Surrogate-model predictions

Task: estimate the ML-r2SCAN+rVV10 result for Fm-3m Th(111) on Pm-3m TiTc(100).
Answer: work of separation 4.64 J/m²